Neural-network predictions for real and hypothetical materials (not first-principles results):

According to ML-r2SCAN with HSE06 band edges, Co incorporated on the Al sublattice in Al4 Ba3 O9 in #2 (in the growth environment that most promotes this defect) (remark: further charges may be stable) has an energy of formation for net charge +2 with the electron chemical potential at the VBM of -1.00 eV. At the ML-r2SCAN level, Hf2 Sc3 Ta2 in #164 shows an elastic constant C12 of 65 GPa. At the ML-r2SCAN level, Ag2 Pt9 Ru1 in #123 shows a visible light transmittance of a 10 nm film of 16.3 %. At the ML-r2SCAN+rVV10 level, C3H4LiCl7O in P-1 shows an elastic constant C11 of 17 GPa.